Estimated by a model fitted to DFT

ML-predicted HSE06 predicts that Li on Al's site next to interstitial Be in α-Al2O3 (R-3c) has an association energy (> 0 is attractive) for (Li_Al–Be_i)^{-2} from Li_Al^{-2} + Be_i^{0} of 0.35 eV.
surrogate HSE06 predicts that Ca on Ga's site next to interstitial Cl in wurtzite GaN (P63mc) has an association energy (> 0 is attractive) for Fermi level at the valence band maximum of 0.77 eV.
surrogate HSE06 gives the titanium–aluminum complex (Ti_Mg–Al_Mg) in MgO an association energy (> 0 is attractive) for (Al_Mg–Ti_Mg)^{0} from Al_Mg^{+1} + Ti_Mg^{0} + e⁻ of 0.14 eV.
ML-HSE06 gives B on In's site next to Mg on Zn's site in InGaZnO4 (P2/m) (an ordered alloy) an association energy (> 0 is attractive) for neutral defects of 0.12 eV.
surrogate HSE06 predicts that the chlorine–germanium complex (Cl_i–Ge_Si) in Si has an association energy (> 0 is attractive) for Fermi level at the conduction band minimum of -0.05 eV.
surrogate HSE06 gives the vacancy–tin complex (V_O–Sn_Si) in α-quartz O2Si (P3221, No. 154) an association energy (> 0 is attractive) for Fermi level at the valence band maximum of 1.24 eV.
ML-predicted HSE06 gives the indium–arsenic complex (In_Zr–As_Zr) in m-O2Zr an association energy (> 0 is attractive) for (As_Zr–In_Zr)^{-2} from As_Zr^{-1} + In_Zr^{-1} of 0.02 eV.
surrogate HSE06 gives Mg on Si's site next to interstitial Cl in 4H-SiC (P63mc) an association energy (> 0 is attractive) for (Mg_Si–Cl_i)^{-1} from Mg_Si^{-2} + Cl_i^{+1} of 1.88 eV.